Machine-learning estimates, not calculations

Calculations on Te on O moving with a neighbouring V_O in charge state 0 in monoclinic HfO2 with surrogate r2SCAN yield a diffusion barrier of 3.24 eV.